Machine-learning estimates, not calculations

## quartz-type GeO2, substitutional Si on the Ge site next to Sn on the Ge sublattice
surrogate HSE06 results
binding energy, neutral complex from neutral partners: 0.05 eV

## wurtzite ZnO, nearest-neighbour pair of N at a site normally held by O and one F atom in place of a host O atom
ML-estimated HSE06 results
complex binding energy, F_O(+1) + N_O(-1) → F_O–N_O(0): 0.58 eV

## HfZrO4 (Pc), K replacing a Zr atom paired with a Cu interstitial, an ordered alloy
ML-HSE06 results
binding energy for K_Zr(-2) + Cu_i(+2) → K_Zr–Cu_i(0): 1.12 eV

## Si, complex of a substitutional Na impurity and a vanadium interstitial
ML-predicted DFT-HSE06 results
binding energy E_b (energy released on pairing) for Na_Si⁻¹ + vanadiumᵢ⁰ -> (Na_Si-vanadiumᵢ)⁻¹: 1.53 eV

## zircon, ZrSiO4, nearest-neighbor pair of Ti substituting for Zr and substitutional Cd on the Zr sublattice
estimated HSE06 results
binding energy (positive if they attract) (Cd_Zr(-2) + Ti_Zr(0) → Cd_Zr–Ti_Zr(-2)): 0.2 eV

## rutile SnO2, extra, interstitial Cl atom beside In in place of one Sn atom
surrogate HSE06 results
binding energy (positive if they attract) (In_Sn(0) + Cl_i(+1) → In_Sn–Cl_i(+1)): 0.99 eV

## diamond, single Sn atom replacing C with substitutional F on the C site as its nearest neighbour
ML-HSE06 results
binding energy (positive if they attract) (between neutral defects): 4.18 eV

## zinc-blende GaAs, single Be atom replacing Ga directly beside In at a site normally held by Ga
ML-estimated HSE06 results
binding energy for all-neutral constituents: 0.02 eV